formula, space group, case, theory, phonon frequency at which cumulative κ_lat reaches 50% of the total [cm-1]
Ir₂SnS₆, C2/m, calculated at 300 K, ML-r2SCAN+rVV10, 58.3
Rb₁₀Na₅Co₆Te₁₂Br₃, Pnma, calculated at 300 K, ML-DFT (r2SCAN), 21.0